Formula, Symmetry, Method, Remark, Result
Zn3SeO6, R-3, ML-r2SCAN meta-GGA, without LO-TO splitting, highest zone-center phonon 738 cm⁻¹
amorphous (Ti0.66Si0.34)O2, -, ML-r2SCAN+rVV10, a learned potential made the glass, density 3.20 g/cm³